Compound  Symmetry  System  Method  Result
PbRh4Pd3Li4F24  P4/mmm, No. 123  at 300 kelvin  ML-r²SCAN  lattice thermal conductivity at a crystallite size of 100 nm 1.6 W/(m K)
Sn2Pt2Y  P4/nmm, No. 129  -  ML-r²SCAN  electronic density of states N(E_F) with SO coupling 0.48 per eV per atom
Fd-3m Ge(100) on C2/c Nb2O5(100)  -  -  ML-r2SCAN+rVV10 with HSE06 band edges  electron barrier from Nb2O5 into Ge 0.4 eV
ordered Cs2S0.8Se0.2  I4/m, No. 87  -  ML-r2SCAN with spin–orbit coupling  spin splitting of the valence band 0.0 meV
ZnBa2SbAs  P21/m, No. 11  -  ML-r2SCAN+rVV10  vibrational free energy F_vib at T = 1000 K -527 meV atom⁻¹
InYSe2  R-3m, No. 166  -  ML-r2SCAN+rVV10  average speed of sound 2.4 km/s
ordered Zn0.2Mg0.8Te  I-4, No. 82  -  ML-r²SCAN  Young modulus 41 GPa
CuLaSrSeS2  Cmcm, No. 63  -  ML-r2SCAN+rVV10  stiffness matrix element C13 22 GPa
Ir2ScSi2  I4/mmm, No. 139  -  ML-r²SCAN  absorption cross section per unit volume of a small sphere in water from 700 to 1350 nm 5.7 μm²/μm³
Cs2Ba3As2PtS8  Immm, No. 71  -  ML-r2SCAN+rVV10  vibrational free energy F_vib at T = 298 K -38 meV atom⁻¹
Cr3SBr7  Ima2, No. 46  -  ML-r2SCAN+U+rVV10  spacing between the uppermost valence band and the next one of like spin 0.01 eV
BaHfAs2O8  C2/m, No. 12  -  ML-HSE06  high-frequency polarizability α_∞ 18 Å³ per formula unit